Estimates, from a fitted model

Columns: ML-estimated mean atomic volume [Å³ per atom]; ML-estimated bulk modulus [GPa]; ML-estimated elastic modulus E [gigapascals]
NiC₂(ON)₂ 11.9 38 66
Ba₂TiO₃F₂ 16.1 73 90
AgC₃H₅OSe₂ 13.3 12 15
Mg₅Ga₃F₁₉ 11.5 79 120
H₄AuB₂S₂N₃ 12.9 19 26
Yb₂Pt₂Se₇ 22 54 61
Rb₂BiH₂C₅N₆O₂ (#15) 16.4 17 22
MgZn 17.9 52 77
Cu0.53Mn0.27Zn0.27Cr2.05Se4 20 76 78
K2ZrSb2O8 15.1 76 110
phosphorus(V) iodide (PI₅) (#57) 41 9 13
DyMgCu₄ 15.7 90 110
KBiSBr₂O₄ 21 24 31
LaBa₂BiSe₅ (#36) 31 42 55
Cu₃CdRu₄O₁₂ 10.2 230 200
Sr2Fe0.74Ni0.225Mn0.025Te0.9O6 12.4 150 160
BaLaSmRuO₆ 14.5 130 140
Sr₂Co₂OTe₂F₂ 18.9 55 72
Si2MoH2O3F 14.0 27 48
KNa₃SnO₄ (#88) 16.2 46 56
Al2CrC3 10.3 190 290
NaCaH₃ (#221) 13.4 33 61
NiGe₄O₉ (#143) 11.7 110 140
Ti₄H₇SeBrCl₂O₂ 13.6 34 53